Estimates for ideal, clean interfaces

Task: estimate the surrogate r2SCAN+rVV10 result for tetragonal MnAl (001) covered by cubic HoTe (100).
Answer: work of separation 1.95 J/m^2

Q: What does surrogate r2SCAN+rVV10 give for monoclinic MoO₂ (010) covered by tetragonal Ba₂Nb₅O₉ (001)?
A: The work of separation is 2.12 J/m^2.

Q: What does surrogate r2SCAN+rVV10 give for tetragonal La₂BiO₂ (101) covered by trigonal Ni₂In₃ (0001)?
A: The work of separation is 1.44 J/m^2.

Task: estimate the surrogate r2SCAN+rVV10 result for Im-3m W(110) on I41md NbP(101).
Answer: work of separation 4.48 J/m^2

Task: estimate the surrogate r2SCAN+rVV10 result for hexagonal Zn (0001) covered by trigonal Ta₂N (10-10).
Answer: work of separation 2.68 J/m^2

Q: What does surrogate r2SCAN+rVV10 give for Ir (111) deposited on Li₃PO₄ (010) (lithiophosphate type) (remark: this method failed a lab check: a work of adhesion's change between two substrates)?
A: The work of separation is 0.77 J/m^2.

Task: estimate the surrogate r2SCAN+rVV10 result for hexagonal Tl (0001) covered by orthorhombic Ti₆Ge₅ (011).
Answer: work of separation 1.65 J/m^2

Q: What does surrogate r2SCAN+rVV10 give for cubic LaRh₂ (100) covered by hexagonal Zr₅Si₃ (10-10)?
A: The work of separation is 3.71 J/m^2.

Task: estimate the surrogate r2SCAN+rVV10 result for Fd-3m LaRu2(111) on Pa-3 PdSb2(111).
Answer: work of separation 2.75 J/m^2

Task: estimate the surrogate r2SCAN+rVV10 result for Pa-3 PdAs2(100) on Pnma BiCuS2(001) (remark: this method failed a lab check: work of separation).
Answer: work of separation 0.86 J/m^2

Task: estimate the surrogate r2SCAN+rVV10 result for P-3m1 ZrTe2(0001) on P21/m Nb2Se3(10-1).
Answer: work of separation 0.33 J/m^2

Task: estimate the surrogate r2SCAN+rVV10 result for orthorhombic SrTa₂O₆ (100) covered by orthorhombic LaCrO₃ (001).
Answer: work of separation 2.66 J/m^2